Estimates for ideal, clean interfaces

Formula & Method & Remark & Result \\
\hline
hexagonal K₃Bi(10-10) with an orthorhombic W₂C(101) overlayer & ML-predicted r²SCAN+rVV10 & this method failed a lab check: work of separation & interface separation energy 1.23 J m⁻² \\
hexagonal MoSe₂(0001) with an orthorhombic TiSi(110) overlayer & ML-predicted r²SCAN+rVV10 & this method failed a lab check: work of separation & interface separation energy 0.59 J m⁻² \\
cubic LaTe(100) with a WC-type ZrTe(11-20) overlayer & ML-predicted r²SCAN+rVV10 & - & interface separation energy 0.98 J m⁻² \\
rhombohedral Th₃N₄(0001) with a cubic HfC(100) overlayer & ML-predicted r²SCAN+rVV10 & this method failed a lab check: work of separation & interface separation energy 1.72 J m⁻² \\
rhombohedral GeTe(11-20) with a D022 NbGa₃(112) overlayer & ML-predicted r²SCAN+rVV10 & this method failed a lab check: work of separation & interface separation energy 1.06 J m⁻² \\
P4/nmm HfSiS(001) on Pa-3 FeS2(100) & ML-predicted r²SCAN+rVV10 & this method failed a lab check: work of separation & interface separation energy 0.38 J m⁻² \\
Pm-3m ScRh3(110) on I41/amd ScVO4(101) & ML-predicted r²SCAN+rVV10 & this method failed a lab check: work of separation & interface separation energy 1.96 J m⁻² \\
Pm-3m TiRu(100) on Pm-3m ThRh3(111) & ML-predicted r²SCAN+rVV10 & - & interface separation energy 4.29 J m⁻² \\
trigonal GeO₂(10-11) with a MAX-phase V₂GaC(0001) overlayer & ML-predicted r²SCAN+rVV10 & this method failed a lab check: work of separation & interface separation energy 3.56 J m⁻² \\
cubic TiPtGe(110) with a tetragonal Cu₂CdSiTe₄(110) overlayer & ML-predicted r²SCAN+rVV10 & - & interface separation energy 1.75 J m⁻² \\
zircon-type HfSiO₄(110) with a cubic ZrC(100) overlayer & ML-predicted r²SCAN+rVV10 & this method failed a lab check: work of separation & interface separation energy 0.69 J m⁻² \\
Pnma PtSi(101) on P63/mmc Mg(0001) & ML-predicted r²SCAN+rVV10 & - & interface separation energy 2.49 J m⁻² \\
tetragonal Ta₂Si(101) with a cubic YPd₃(100) overlayer & ML-predicted r²SCAN+rVV10 & - & interface separation energy 4.09 J m⁻² \\
AlB2-type YSi₂(10-11) with a tetragonal Sr₂Nb₅O₉(001) overlayer & ML-predicted r²SCAN+rVV10 & - & interface separation energy 0.91 J m⁻² \\
P63mc GaN(10-10) on R-3m RbLaO2(10-14) & ML-predicted r²SCAN+rVV10 & - & interface separation energy 0.96 J m⁻² \\
wurtz-stannite Cu₂CdSiSe₄(010) with a bcc Cs(110) overlayer & ML-predicted r²SCAN+rVV10 & this method failed a lab check: work of separation & interface separation energy 0.62 J m⁻² \\
Mo(110) on SrMoO3(110) (cubic perovskite structure) & ML-predicted r²SCAN+rVV10 & this method has passed no lab check, and failed one on pairs that react & work of interfacial separation per unit area 2.9 J m⁻² \\
Pm-3m Cu3Au(110) on Pnma SnSe(100) & ML-predicted r²SCAN+rVV10 & this method failed a lab check: work of separation & interface separation energy 1.22 J m⁻² \\
F-43m ZnS(110) on R-3m BaNiF6(10-10) & ML-predicted r²SCAN+rVV10 & - & interface separation energy 0.28 J m⁻² \\
V-terminated 211 MAX-type V₂AlC(0001)–Ce(111) interface & ML-predicted r²SCAN+rVV10 & this method has passed no lab check, and failed one on pairs that react & work of interfacial separation per unit area 3.39 J m⁻² \\
orthorhombic perovskite-type CaTiO₃(100)–Pb(111) interface & ML-predicted r²SCAN+rVV10 & this method failed a lab check: a work of adhesion's change between two substrates & work of interfacial separation per unit area 0.43 J m⁻² \\
orthorhombic AlGaN₂(010) [wurtzite (10-10)] with a tetragonal HfH₂(112) overlayer & ML-predicted r²SCAN+rVV10 & this method failed a lab check: work of separation & interface separation energy 3.22 J m⁻² \\
Fd-3m ZrMo2(111) on F-43m ScAuSn(100) & ML-predicted r²SCAN+rVV10 & this method failed a lab check: work of separation & interface separation energy 3.54 J m⁻² \\
P-421m BaTe3(001) on Pnma SrHfO3(010) & ML-predicted r²SCAN+rVV10 & - & interface separation energy 0.41 J m⁻² \\